Machine-learning estimates for possibly hypothetical materials (not simulated directly):

ML-DFT-r2SCAN run on tetragonal Y-Sc-Zn-Ru compound Y5Sc2Zn12Ru5 (P-4m2, No. 115) finished: plasma energy = 2.95 eV
ML-DFT-r2SCAN run on orthorhombic SNiPO (Pmm2, No. 25) finished: plasma energy = 3.20 eV
ML-r2SCAN+rVV10 run on PtHSeRu (R3m) finished: plasma energy = 5.04 eV
ML-DFT-r2SCAN run on cubic Fe-Rh-Pd compound Fe4Rh3Pd (I213, No. 199) finished: plasma energy = 4.57 eV
ML-DFT-r2SCAN run on rhombohedral Gd2Fe17N3 (gadolinium iron nitride) (R-3m, No. 166) finished: plasma energy = 2.03 eV
ML-r2SCAN+rVV10 run on rhombohedral Y2Sc4Si4As3Au (R-3m, No. 166) finished: plasma energy = 3.03 eV
ML-DFT-r2SCAN run on hexagonal Sc-Li-Sn compound ScLiSn (P-62m, No. 189) finished: plasma energy = 1.16 eV
ML-DFT-r2SCAN run on tetragonal Mg2Ni4IrGe3 (magnesium nickel iridium germanide) (P-4m2, No. 115) finished: plasma energy = 3.93 eV